crystal  space group  case  method  remark  result
BiCaO2Cl  P2_1/m, no. 11  -  ML-r2SCAN+D4  without LO-TO splitting  maximum zone-center phonon frequency (no LO-TO splitting) 590 cm⁻¹
β-AlGaO3/β-Al0.75Ga1.25O3 on β-Al0.25In0.25Ga1.5O3(001)  -  -  an ML model of a dielectric-dependent hybrid with spin–orbit coupling  this method failed a lab check  CBM of β-Al0.75Ga1.25O3 relative to β-AlGaO3 -0.27 eV
FeCo (110) (Pm-3m) on La2Si2O7 (011) (P2_1/c)  -  -  ML-r2SCAN+rVV10  this method failed a lab check  work of separation (WoS) 0.92 J/m2
wurtz-stannite Li2CdSiS4  -  -  ML-r2SCAN  -  high-frequency relative permittivity 4.36
SrS3O9  P1, no. 1  -  ML-r2SCAN  without LO-TO splitting  maximum zone-center phonon frequency (no LO-TO splitting) 1333 cm⁻¹
La3Al2RhO9  P-3m1  Al and Rh on each other's sites, charge: 0  ML-r2SCAN  -  site-exchange energy for two neighboring atoms 0.21 eV
K2Rb2TeSe  Pc, no. 7  -  ML-r2SCAN and r2SCAN+rVV10  -  high-frequency relative permittivity 3.41
bilayer of MgGa2Se4  -  -  ML-r2SCAN+rVV10  this method failed a lab check  reversible work of separation per unit interface area 0.246 J/m2
Na8AlIn3Ga4Te16  Cm, no. 8  -  ML-r2SCAN+rVV10  -  estimated bandgap 1.57 eV
Al3Pt in contact with ZrO2  -  -  ML-r2SCAN  a learned potential made the glass  unrelaxed work of adhesion 2.24 J/m2
Nb5Se4 (110) (I4/m)/AlAs (110) (F-43m) Schottky contact  -  -  ML-r2SCAN+rVV10 with HSE06 band edges  this method failed a lab check  Schottky barrier height for electrons 0.92 eV
Sr2Al3SIO12  I-43m, no. 217  -  ML-r2SCANh  -  static k value 8.7
SrAg2  Imma  (011) surface  ML-r2SCAN  -  work function 2.67 eV
Pm-3n W(111) on Fm-3m SrS(100)  -  -  ML-r2SCAN+rVV10 with HSE06 band edges  this method failed a lab check  Schottky barrier height for electrons 0.50 eV
ML MoSi2N4 supported on Pb (100)  -  -  ML-r2SCAN+rVV10  -  rigid work of separation 0.28 J/m2
SrMgIr3O9  R-3m, no. 166  -  ML-r2SCAN  -  bulk modulus B 115 GPa
Mg2GeTe3Pt  R-3m, no. 166  -  ML-r2SCAN  -  modulus of rigidity 23.9 GPa
Rh3P4S2  Pbca, no. 61  -  ML-r2SCAN+rVV10  -  formation enthalpy -0.74 eV per atom
Nb3CoAl3Ge2  P-62m  Al and Co on each other's sites, charge: 0  ML-r2SCAN  -  site-exchange energy for two neighboring atoms 1.23 eV
Cu alloyed with Bi (T = 850 K)  -  -  ML-r2SCAN  -  Gibbs free energy of grain boundary segregation -1.01 eV
melt-quenched amorphous silicon-arsenic-selenium (7 at.% Si, 22 at.% As and 71 at.% Se)  -  -  ML-HSE06  a learned potential made the glass  estimated band gap E_g excluding band-tail states 2.31 eV
melt-quenched amorphous Zr13Hf11.6La5.6Y4.9O64.9  -  -  ML-r2SCAN  a learned potential made the glass  static dielectric constant ε_0 22.0
ZnMgF6  R-3  -  ML-r2SCAN+U  -  high-frequency relative permittivity 3.01
IrTi on amorphous HfO2  -  -  ML-r2SCAN  a learned potential made the glass  unrelaxed work of adhesion 3.34 J/m2
Hf2InGe  P6_3/mmc, no. 194  (0001) facet  ML-r2SCAN  -  r²SCAN ΔE_ads(C) 0.77 eV
CuSiPS  R3m, no. 160  -  ML-r2SCAN  -  static k value 10.8
melt-quenched amorphous Hf34Lu3O44.1N18.9  -  -  ML-r2SCAN  a learned potential made the glass  static dielectric constant ε_0 22.6
Mg14CdZnO16  Pmmm, no. 47  -  ML-r2SCAN  -  high-frequency relative permittivity 3.24
AlSb (110) (F-43m) on CdS (11-20) (P6_3mc)  -  -  ML-r2SCAN+rVV10  this method failed a lab check  work of separation (WoS) 0.81 J/m2
melt-quenched amorphous phosphorus-tellurium-selenium (26 at.% P, 41 at.% Te and 33 at.% Se)  -  -  ML-r2SCAN+rVV10  a learned potential made the glass  formation energy E_f 0.09 eV per atom
Y2RuMg  Fm-3m  -  ML-r2SCAN  -  bulk modulus B 74 GPa
BiYAuO6  C2, no. 5  -  ML-r2SCAN+rVV10  -  estimated bandgap 0.51 eV